Machine-learning estimates, not calculations

## rutile (TiO2), Sr substituting for Ti paired with S substituting for O
ML-predicted HSE06 results
binding energy E_b for S_O²⁺ + Sr_Ti²⁻ → (S_O-Sr_Ti)⁰ (> 0 is attractive): 0.51 eV

## MgO (magnesium oxide), H interstitial defect paired with a C interstitial defect
estimated HSE06 results
binding energy E_b for C_i⁴⁺ + H_i⁺ → (C_i-H_i)⁵⁺ (> 0 is attractive): -1.27 eV

## Si, vanadium interstitial defect paired with a substitutional Mo dopant
ML-estimated HSE06 results
binding energy E_b for neutral pair from neutral constituents (> 0 is attractive): 1.02 eV

## tetragonal SrTiO3 [I4/mcm], Cu on Ti's site next to Hf on Sr's site
ML-predicted HSE06 results
binding energy E_b for Cu_Ti⁰ + Hf_Sr²⁺ → (Cu_Ti-Hf_Sr)²⁺ (> 0 is attractive): 0.27 eV

## monoclinic ZrO2 [P21/c], Al on Zr's site next to Si on Zr's site
ML-estimated HSE06 results
binding energy E_b for Al_Zr⁻ + Si_Zr⁰ → (Al_Zr-Si_Zr)⁻ (> 0 is attractive): 0.68 eV

## InP (indium phosphide), Co interstitial defect paired with Fe substituting for In
surrogate HSE06 results
binding energy E_b for Fe_In⁰ + Co_i⁺ → (Fe_In-Co_i)⁺ (> 0 is attractive): 0.54 eV

## monoclinic HfO2, Mg substituting for Hf paired with Br substituting for O
ML-predicted HSE06 results
binding energy E_b for Br_O⁺ + Mg_Hf²⁻ → (Br_O-Mg_Hf)⁻ (> 0 is attractive): 1.64 eV

## tungstenite (WS2) [No. 194], F interstitial defect paired with Al substituting for W
ML-predicted HSE06 results
binding energy E_b for Al_W²⁻ + F_i⁻ → (Al_W-F_i)³⁻ (> 0 is attractive): -0.66 eV

## rutile GeO2 [No. 136], C interstitial defect paired with Na substituting for Ge
surrogate HSE06 results
binding energy E_b for Na_Ge⁻ + C_i²⁺ → (Na_Ge-C_i)⁺ (> 0 is attractive): 4.49 eV

## quartz (SiO2) [No. 154], Cu interstitial defect paired with Nb substituting for Si
ML-HSE06 results
binding energy E_b for Nb_Si⁻ + Cu_i⁻ → (Nb_Si-Cu_i)²⁻ (> 0 is attractive): 0.29 eV

## bixbyite Y2O3, Sc substituting for Y paired with N substituting for O
ML-predicted HSE06 results
binding energy E_b for N_O⁴⁺ + Sc_Y⁰ → (N_O-Sc_Y)⁴⁺ (> 0 is attractive): 0.69 eV

## GaAs (gallium arsenide), Ta substituting for Ga paired with Sn substituting for Ga
ML-estimated HSE06 results
binding energy E_b for Fermi energy at the conduction band edge (> 0 is attractive): 0.09 eV

## sinoite (Si2N2O), P substituting for O paired with As substituting for N
surrogate HSE06 results
binding energy E_b for As_N⁺ + P_O⁺ → (As_N-P_O)²⁺ (> 0 is attractive): 1.15 eV

## HfSiO4 [No. 141], W substituting for Hf paired with I substituting for O
ML-HSE06 results
binding energy E_b for I_O⁺ + W_Hf²⁺ → (I_O-W_Hf)³⁺ (> 0 is attractive): -0.26 eV

## h-BN, B-site vacancy paired with Mn substituting for B
ML-predicted HSE06 results
binding energy E_b for Mn_B⁰ + V_B⁰ → (Mn_B-V_B)⁰ (> 0 is attractive): 3.21 eV

## zinc-blende SiGe, C interstitial defect paired with B substituting for Ge, an ordered alloy
ML-estimated HSE06 results
binding energy E_b for B_Ge⁻ + C_i⁺ → (B_Ge-C_i)⁰ (> 0 is attractive): 1.36 eV